Surrogate-model predictions for possibly hypothetical materials (not calculations)

We ran ML-DFT-r2SCAN on Zr2Rh3In (space group P-3m1) and found that its shear modulus is 32.8 GPa.
When KNbO3/Ba0.5Sr0.5Sn0.5Ti0.5O3 on KTaO3(001) is calculated with an ML model of a dielectric-dependent hybrid + spin-orbit coupling (remark: this method failed a lab check), the E_v(KNbO3) - E_v(Ba0.5Sr0.5Sn0.5Ti0.5O3) is 0.26 eV.
When RhCo2 (space group I4/mmm) is calculated with ML-DFT-r2SCAN, the enthalpy of formation is 0.01 eV per atom.
When the NbRu(111) [P4/mmm]/MgO2H2(0001) [P-3m1] interface is calculated with ML-r²SCAN+rVV10 with HSE06 band edges (remark: this method failed a lab check), the n-type SBH is 1.53 eV.